{"formula": "Bi2Zn3Ga", "sg": "Cmmm", "xc": "ML-r2SCAN", "G-modulus [GPa]": 12}